HgAl2Te4 (P21/c) was studied in ML-r2SCAN and r2SCAN+rVV10, where its static k value equals 12.0.
Within ML-r2SCAN meta-GGA, Ba3Ge2Bi6O16 (P-1) is found to have a static k value of 24.5.